Estimates for ideal, clean interfaces

Q: What does ML-estimated r2SCAN+rVV10 give for Fm-3m CoSi2(111) on Cmcm InBr(010) (remark: this method failed a lab check: work of separation)?
A: The work per unit area to separate the interface into two free surfaces is 0.62 J/m^2.

Q: What does ML-estimated r2SCAN+rVV10 give for the CoAl(110)/polar orthorhombic hafnia-structured ZrO₂(100) interface (remark: this method failed a lab check: a work of adhesion's change between two substrates)?
A: The reversible work per unit area to separate the interface into two free surfaces is 1.51 J/m^2.